Within ML-r²SCAN+rVV10, the (201) face of AuSn4P2 in C2/m is found to have a work function φ of 4.4 eV.
Within ML-r2SCAN, Gd2TaO5 in P-3m1 is found to have an effective mass of electrons of 2.3 m0.